Values estimated by a neural network (not simulated directly):

ML-r2SCAN predicts that the Ca₄Y₂Mn₃Al₉(100) surface in P3̄m1 has a surface energy γ of 1.14 J/m^2.